Estimated by a model fitted to DFT

With ML-predicted r2SCAN+rVV10, we obtain for W5Si3-type pentavanadium trisilicide (100) on top of cubic PtSn₂(110) an ideal work of separation of 2.92 J m-2.

Calculations on hexagonal barium nickelate (112̄0) on top of cubic barium telluride (100) with ML-predicted r2SCAN+rVV10 yield an ideal work of separation of 0.75 J m-2.

With ML-predicted r2SCAN+rVV10, we obtain for cubic Pd₃Sn(100) on top of cubic antiperovskite Na₃OCl(100) (remark: this method failed a lab check: work of separation) an ideal work of separation of 1.3 J m-2.

With ML-predicted r2SCAN+rVV10, we obtain for trirutile-type magnesium bismuthate (100) on top of cubic barium sulfide (100) an ideal work of separation of 1.34 J m-2.

Calculations on orthorhombic diniobium carbide (100) on top of orthorhombic dicalcium germanide (001) with ML-predicted r2SCAN+rVV10 (remark: this method failed a lab check: work of separation) yield an ideal work of separation of 2.04 J m-2.

With ML-predicted r2SCAN+rVV10, we obtain for tetragonal zinc fluoride (101) on top of cubic rubidium sulfide (111) an ideal work of separation of 0.39 J m-2.

With ML-predicted r2SCAN+rVV10, we obtain for iridium(001)/Y-terminated yttrium diboride (0001) (remark: this method has passed no lab check, and failed one on pairs that react) an ideal work of separation of 5.28 J m-2.

With ML-predicted r2SCAN+rVV10, we obtain for cubic ZrMo₂(110) on top of hexagonal Mo₂GaC(0001) an ideal work of separation of 4.96 J m-2.

Calculations on orthorhombic Ir₃Si₄(100) on top of cubic carbon(100) with ML-predicted r2SCAN+rVV10 (remark: this method failed a lab check: work of separation) yield an ideal work of separation of 4.6 J m-2.

Calculations on A15 Nb₃Te(100) on top of trigonal tantalum hemicarbide (0001) with ML-predicted r2SCAN+rVV10 yield an ideal work of separation of 3.99 J m-2.

With ML-predicted r2SCAN+rVV10, we obtain for cubic sodium fluoride (100) on top of tetragonal Ba₂HfS₄(001) an ideal work of separation of 0.41 J m-2.

Calculations on R-3m NaHoS2(10-14) on Fm-3m Li2Te(111) with ML-predicted r2SCAN+rVV10 yield an ideal work of separation of 0.56 J m-2.

Calculations on cubic germanium(110) on top of orthorhombic BaB₂Se₆(001) with ML-predicted r2SCAN+rVV10 yield an ideal work of separation of 0.59 J m-2.

Calculations on Cmcm Pd3S(001) on Pnma IrSi(011) with ML-predicted r2SCAN+rVV10 yield an ideal work of separation of 2.6 J m-2.

With ML-predicted r2SCAN+rVV10, we obtain for gold(001)/titanium monosilicide (001) (remark: this method has passed no lab check, and failed one on pairs that react) an ideal work of separation of 2.73 J m-2.

With ML-predicted r2SCAN+rVV10, we obtain for orthorhombic titanium digermanide (001) on top of cubic rhodium silicide (111) an ideal work of separation of 3.3 J m-2.